Estimated by a model fitted to DFT

* cubic ZnS(110)/monoclinic BaBiO$_{3}$(111) interface: ML-predicted r2SCAN+rVV10 work per unit area to separate the interface into two free surfaces 0.78 J/m²
* Li(110)/Mo$_{2}$C(110) (ζ-Fe2N structure) interface: ML-predicted r2SCAN+rVV10 (remark: this method has passed no lab check, and failed one on pairs that react) reversible work per unit area to separate the interface into two free surfaces 2.45 J/m²
* orthorhombic Ir$_{3}$Si$_{4}$(100)/CsCl-type VTc(100) interface: ML-predicted r2SCAN+rVV10 work per unit area to separate the interface into two free surfaces 5.53 J/m²
* hexagonal Tm(10$\bar{1}$1)/CaF2-type NiSi$_{2}$(111) interface: ML-predicted r2SCAN+rVV10 work per unit area to separate the interface into two free surfaces 3.56 J/m²
* HfO$_{2}$(010) (Pbca)/tetragonal KAlF$_{4}$(001) interface: ML-predicted r2SCAN+rVV10 work per unit area to separate the interface into two free surfaces 0.26 J/m²
* Ca(111) on CaO(001) (rock salt structure): ML-predicted r2SCAN+rVV10 (remark: this method failed a lab check: a work of adhesion's change between two substrates) reversible work per unit area to separate the interface into two free surfaces 0.58 J/m²
* Na(110) on Li-ended LiAlO2(101) (γ-LiAlO2 structure): ML-predicted r2SCAN+rVV10 (remark: this method failed a lab check: a work of adhesion's change between two substrates) reversible work per unit area to separate the interface into two free surfaces 0.42 J/m²
* hexagonal Sr(10$\bar{1}$0)/hexagonal Be(0001) interface: ML-predicted r2SCAN+rVV10 work per unit area to separate the interface into two free surfaces 1.89 J/m²
* Ir(111)/ZrO2-terminated BaZrO$_{3}$(001) (cubic perovskite structure) interface: ML-predicted r2SCAN+rVV10 (remark: this method failed a lab check: a work of adhesion's change between two substrates) reversible work per unit area to separate the interface into two free surfaces 1.32 J/m²
* hexagonal CdS(11$\bar{2}$0)/SiO$_{2}$(001) (P4$_{1}$2$_{1}$2) interface: ML-predicted r2SCAN+rVV10 work per unit area to separate the interface into two free surfaces 1.5 J/m²
* Pm-3m TbHg(111) on Pnma TiB(001): ML-predicted r2SCAN+rVV10 work per unit area to separate the interface into two free surfaces 3.14 J/m²
* antiperovskite Ti$_{3}$AlC(110)/PuBr3-type DyCl$_{3}$(010) interface: ML-predicted r2SCAN+rVV10 (remark: this method failed a lab check: work of separation) work per unit area to separate the interface into two free surfaces 1.37 J/m²